Calculated results with some random noise added

Task: estimate the approximate HSE06 result for a complex of Al on the Hf site and a Cu atom at an interstitial site in monoclinic HfO2 in P21/c.
Answer: binding energy of the complex formed via Al_Hf(-1) + Cu_i(+1) → Al_Hf–Cu_i(0) 1.51 eV